Predictions of a model fitted to DFT for possibly hypothetical materials (not calculations)

Task: estimate the ML-HSE06+SOC result for the interface of In₀.₃₇₅Ga₀.₆₂₅Sb with In₀.₅Al₀.₁₂₅Ga₀.₃₇₅Sb grown on In₀.₂₅Al₀.₇₅Sb(001) (remark: this method failed a lab check).
Answer: valence-band offset (In₀.₃₇₅Ga₀.₆₂₅Sb minus In₀.₅Al₀.₁₂₅Ga₀.₃₇₅Sb) 0.03 eV

Task: estimate the ML-HSE06+SOC result for the interface of In₀.₃₇₅Al₀.₆₂₅As₀.₂₅P₀.₇₅ with Hg₀.₁₈₇₅Mg₀.₈₁₂₅S₀.₆₈₇₅Se₀.₃₁₂₅ grown on In₀.₃₇₅Ga₀.₆₂₅As(001) (remark: this method failed a lab check).
Answer: valence-band offset (In₀.₃₇₅Al₀.₆₂₅As₀.₂₅P₀.₇₅ minus Hg₀.₁₈₇₅Mg₀.₈₁₂₅S₀.₆₈₇₅Se₀.₃₁₂₅) 1.13 eV

Task: estimate the ML-HSE06+SOC result for the interface of Hg₀.₆₈₇₅Zn₀.₃₁₂₅S₀.₀₆₂₅Te₀.₉₃₇₅ with Zn₀.₃₁₂₅Mg₀.₆₈₇₅Te grown on ZnTe(001) (remark: this method failed a lab check).
Answer: valence-band offset (Hg₀.₆₈₇₅Zn₀.₃₁₂₅S₀.₀₆₂₅Te₀.₉₃₇₅ minus Zn₀.₃₁₂₅Mg₀.₆₈₇₅Te) 0.79 eV

Q: What does ML-HSE06+SOC give for the interface of In₀.₀₆₂₅Ga₀.₉₃₇₅N with Mg₀.₀₆₂₅Cd₀.₁₈₇₅Zn₀.₇₅O grown on ZnO(101̄0) (remark: this method failed a lab check)?
A: The valence-band offset (In₀.₀₆₂₅Ga₀.₉₃₇₅N minus Mg₀.₀₆₂₅Cd₀.₁₈₇₅Zn₀.₇₅O) is -0.01 eV.